Rough figures, taken from calculations and perturbed at random.

The approximate HSE value of the site-energy difference ΔE (Al0.25Ga0.75As interior − GaAs interior) for C in place of As at the interface of Al0.25Ga0.75As on GaAs(001) (1.56×10¹⁴ per cm²) is -0.1 eV.
Estimated lowest energy found relative to the nearest-neighbour configuration for defects 4.47 Å apart in charge state -1 for a vacancy of O next to a vacancy of Y in cubic Y2O3 (Ia-3) (approximate r²SCAN): about 1.7 eV.
The approximate r²SCAN result for the energy of the substitutional solute in the first atomic layer on the Si side, relative to the primary interface site of the Si0.75Ge0.25/Si(001) heterostructure with an interfacial Ge or Si atom replaced by Zn (1.69×10¹⁴/cm²) (remark: the alloy is an ordered stand-in) is 0.16 eV.
Approximate r2SCAN+rVV10 with HSE06 band edges predicts the p-SBH for SrZn2As2 (0001) covered by WB (001) (remark: this method failed a lab check: a barrier's change between two metals on one substrate) to be about 0.71 eV.
Note that the approximate HSE pairing energy for neutral pair from neutral constituents (positive if bound) for the Si–H complex (Si_{Y}–H_{i}) in cubic Y2O3 (No. 206) is 3.30 eV.
For the dopant segregation energy referenced to the bulk for a-Ti0.50Si0.50/Si interface model 10 with In_Si in plane 2 (site 4, 4 Si in the first shell), the approximate r2SCAN (VASP, relaxed, spin orbit: False) value is -0.78 eV.
In the case of the Ga–Ga complex (Ga_{Hf}–Ga_{Hf}) in HfZrO4 (No. 7, alloy with ordered site occupancy) (remark: the host may rearrange around Ga_Hf–Ga_Hf(0)), the (0/-2) level's depth below the conduction band minimum from approximate HSE is 3.76 eV.
The approximate r²SCAN data give the Em in the (0 1 0) plane (upper bound) for interstitial S diffusion in ordered ferroelectric HfZrO4 (+2 charge state) as about 1.42 eV.
Approximate HSE | the Al–F complex (Al_{Ga}–F_{N}) in wurtzite GaN | pairing energy for neutral pair from neutral constituents (positive if bound) | 0.3 eV
The approximate HSE functional places the pairing energy for neutral pair from neutral constituents (positive if bound) for the C–Hf complex (C_{O}–Hf_{Ga}) in beta-Ga2O3 (No. 12) at about 0.15 eV.
If you need the donor ionization energy (+1/0) for the Y–Zr complex (Y_{Al}–Zr_{Al}) in wurtzite AlN (No. 186), approximate HSE gives 1.18 eV.
For the electron barrier from PbI2 into CdCl2 for CdCl2 on PbI2, the approximate r2SCAN+rVV10 with HSE06 band edges value is 0.3 eV.
Question: For the N–H complex (N_{O}–H_{i}) in α-quartz GeO2, what is the (+2/+1) level relative to the valence band maximum in approximate r²SCAN? Answer: -1.17 eV.
